{"compound": "C14H13NO5", "space_group": "P-1", "method": "ML-r2SCAN+rVV10", "rigidity modulus [GPa]": 6.3}
{"compound": "Pd2Cu4GaAl", "space_group": "P-6m2", "method": "ML-DFT (r2SCAN)", "rigidity modulus [GPa]": 43.9}
{"compound": "CoMnO2", "space_group": "P63/mmc", "method": "ML-r2SCAN+U", "rigidity modulus [GPa]": 65}
{"compound": "monoclinic Ca5Sr5Ge2P4", "space_group": "No. 5", "method": "ML-DFT (r2SCAN)", "rigidity modulus [GPa]": 26.5}
{"compound": "tetragonal Al4InTi5", "space_group": "No. 123", "method": "ML-DFT (r2SCAN)", "rigidity modulus [GPa]": 76}
{"compound": "KFe(CO3)(SeO3)", "space_group": "R3", "method": "ML-r2SCAN+U+rVV10", "rigidity modulus [GPa]": 28.0}
{"compound": "orthorhombic GaNaRb2As2", "space_group": "No. 64", "method": "ML-DFT (r2SCAN)", "rigidity modulus [GPa]": 13.8}
{"compound": "ErPu4Si3S3", "space_group": "R-3", "method": "ML-DFT (r2SCAN)", "rigidity modulus [GPa]": 44.3}
{"compound": "orthorhombic Ga5AgMg6", "space_group": "No. 65", "method": "ML-DFT (r2SCAN)", "rigidity modulus [GPa]": 22.3}
{"compound": "orthorhombic Ni3Ti10CsN8", "space_group": "No. 26", "method": "ML-r2SCAN+rVV10", "rigidity modulus [GPa]": 68}
{"compound": "triclinic BiLiP2S6", "space_group": "No. 2", "method": "ML-DFT (r2SCAN)", "rigidity modulus [GPa]": 15.7}
{"compound": "trigonal Ga2PtCoO6", "space_group": "No. 162", "method": "ML-r2SCAN+U", "rigidity modulus [GPa]": 75}
{"compound": "Sr2Ce2Al11Au9", "space_group": "C2/m", "method": "ML-DFT (r2SCAN)", "rigidity modulus [GPa]": 46.1}
{"compound": "tetragonal Pt2In4Se5S5", "space_group": "No. 83", "method": "ML-r2SCAN+rVV10", "rigidity modulus [GPa]": 18.4}
{"compound": "Ra2Sr2Ga3AsN3", "space_group": "P3m1", "method": "ML-r2SCAN+rVV10", "rigidity modulus [GPa]": 25.9}
{"compound": "trigonal MoGeAl", "space_group": "No. 153", "method": "ML-DFT (r2SCAN)", "rigidity modulus [GPa]": 120}